Values estimated by a neural network

We ran ML-HSE06 on the RbAuSe$_{2}$(201) surface (P4/mbm, no. 127) (from the bulk band edges) and found that its ionization energy is 5.29 eV.
When the SrCuW$_{2}$O$_{8}$(11-20) surface (P3m1, no. 156) is calculated with ML-r2SCAN, the ionization energy is 7.12 eV.
When Ni2Ge on 6H-SiC(000-1) is calculated with ML-r2SCAN, the interface energy per unit area is 1.43 J m-2.
When K$_{3}$Ti$_{3}$Sn$_{3}$BO$_{12}$ (I-4m2, no. 119) is calculated with ML-r2SCAN, the m$_{h}$* is 1.43 m_e.
We ran ML-r2SCAN on the Tl$_{2}$CdO$_{4}$(110) surface (Fd-3m, no. 227) and found that its surface energy σ is 0.93 J m-2.
When the RhTe$_{2}$/monolayer GaTe contact is calculated with ML-r2SCAN+rVV10 with HSE06 band edges (remark: this method failed a lab check), the n-type barrier height is 1.07 eV.
We ran ML-r2SCAN with HSE06 band edges on a La$_{Ba}$ center in 6H-Ba$_{4}$Ta$_{2}$O$_{9}$ (P6$_{3}$/m, no. 176) (remark: further charges may be stable) and found that its donor level (+1/0) above E$_{v}$ is 4.81 eV.
When HfPdAgAu (P4mm, no. 99) is calculated with ML-r2SCAN, the bulk elastic modulus is 150 GPa.
We ran ML-HSE06 on Cs$_{2}$Ba$_{2}$OTe$_{2}$ (I4/mmm, no. 139) and found that its high-frequency relative permittivity is 4.22.
We ran ML-PBEsol+U on BaCa$_{2}$O$_{3}$ (C2/m, no. 12) and found that its static dielectric constant ε$_{0}$ is 26.8.
We ran ML-r2SCAN on PtSn$_{3}$O$_{8}$ (Immm, no. 71) and found that its bulk elastic modulus is 216 GPa.
We ran ML-r2SCAN+rVV10 with HSE06 band edges on I41/amd BaCu2O2(100) on Fddd Ag2SO4(011), fit 2 and found that its hole barrier from BaCu$_{2}$O$_{2}$ into Ag$_{2}$SO$_{4}$ is 1.34 eV.
When BaY$_{2}$NiO$_{5}$ (Immm, no. 71) (evaluated at temperature T = 300 K) is calculated with ML-r2SCAN+U, the monoisotopic lattice thermal conductivity is 3.5 W/(m·K).
When Rb2Ba2OTe2 (I4/mmm) is calculated with ML-r2SCAN, the high-frequency relative permittivity is 4.17.
We ran ML-r2SCAN on the (10-10) surface of CdScHf2N2 (P63/mmc) and found that its surface energy σ is 1.66 J m-2.
When the a-Nb$_{0.6}$P$_{0.4}$O$_{2.5}$–monolayer WSe$_{2}$ interface is calculated with ML-r2SCAN with hybrid band edges (remark: a learned potential made the glass; this method failed a lab check), the electron barrier from WSe$_{2}$ into Nb$_{0.6}$P$_{0.4}$O$_{2.5}$ is -0.42 eV.
When ZrO$_{2}$-Al$_{2}$O$_{3}$ glass (molar ratio 76.5:23.5) is calculated with ML-r2SCAN+rVV10 (remark: a learned potential made the glass), the formation energy E$_{f}$ is -3.51 eV per atom.
We ran ML-r2SCAN on the Pd$_{6}$B(010) surface (Cm, no. 8) and found that its surface energy σ is 1.65 J m-2.
We ran ML-r2SCAN+rVV10 on S$_{72}$Te$_{28}$ glass (remark: a learned potential made the glass) and found that its modulus of elasticity is 13.4 GPa.
We ran ML-r2SCAN on the ZrIrBiO$_{6}$(10-12) surface (P-31c, no. 163) and found that its surface energy σ is 0.78 J m-2.
We ran ML-r2SCAN+rVV10 with HSE06 band edges on CuZn(110) on YF3(111) (β-YF3 structure) and found that its n-type barrier height is 4.15 eV.
We ran ML-r2SCAN on the Ti$_{3}$PtN(101) surface (Imma, no. 74) and found that its surface energy σ is 2.37 J m-2.
When tetragonal FePd(001)/TiO$_{2}$(101) (I4$_{1}$/amd), coincidence cell 2 is calculated with ML-r2SCAN+rVV10 with HSE06 band edges (remark: this method failed a lab check), the n-type barrier height is 0.15 eV.
We ran ML-HSE06 on Se$_{58}$Te$_{22}$Ge$_{20}$ glass (remark: a learned potential made the glass) and found that its predicted electronic gap not counting tail states is 1.97 eV.